Within ML-r²SCAN, lithium chromium ruthenium fluoride (Li3Cr2Ru3F21) (C2/c) is found to have a logarithmic derivative of the magnetic moment with respect to volume of 0.06.

Within ML-r²SCAN, rubidium zirconium molybdenum selenide (Rb8ZrMo6Se24) (C2/m) is found to have a B/G of 2.26.

Within ML-r²SCAN, ZrTeS (P-3m1) is found to have a crystal binding energy relative to isolated atoms of 5.04 eV/atom.

Within ML-r²SCAN, magnesium manganese iron carbide (MgMnFe2C) (P4/mmm) is found to have a smallest principal Drude plasma energy ħω_p of 2.18 eV.